{"compound": "LaGeSbS5", "space_group": "Pnma", "method": "ML-r²SCAN", "electronic permittivity by r2SCAN": 7.01}
{"compound": "monoclinic Au4Bi3DyGd2O15", "space_group": "P21/c", "method": "ML-SCAN", "remark": "4f levels left out", "estimated band gap [eV]": 1.63}
{"compound": "monoclinic Ga4As2O11", "space_group": "P21/c", "method": "ML-HSE06", "electronic permittivity": 3.36}
{"compound": "trigonal Mn4Ge2CN", "space_group": "P-3m1", "method": "ML-r²SCAN", "plasma frequency [eV]": 2.97}
{"compound": "(114) tetragonal Mn2V3 surface", "space_group": "I4/mmm", "method": "ML-r2SCAN+rVV10", "work function [eV]": 4.04}
{"compound": "(La2O3)0.74(Ta2O5)0.26 glass", "method": "ML-r2SCAN+rVV10", "remark": "a learned potential made the glass", "formation energy [eV/atom]": -3.60}
{"compound": "(Lu2O3)0.224(Ta2O5)0.2(SiO2)0.4(La2O3)0.176 glass", "method": "ML-r2SCAN with HSE06's shift", "remark": "a learned potential made the glass; this method failed a lab check", "estimated Tauc gap [eV]": 5.27}
{"compound": "(11-20) hexagonal ScTmO3 surface", "space_group": "P63cm", "method": "ML-r²SCAN", "remark": "4f levels left out", "ionization potential [eV]": 5.90}